Estimates, from a fitted model

Columns: ML-estimated indentation hardness [GPa]; ML-estimated volume per atom [Å³ per atom]; ML-estimated shear modulus [GPa]; ML-estimated volume modulus [GPa]
F3NaSr: 1.06 14.97 30 55
Ge2RuTa: 5.7 15.53 80 192
Ni3O: 4.44 10.09 65 184
As4Mg2Sm: 4.15 22.2 37 64
Pt5V: 2.37 14.71 90 259
AuGeNi2: 2.83 13.03 35 174
HfNbLa: 2.00 25.5 25 66
S4SiSr2: 2.47 24.4 20 41.3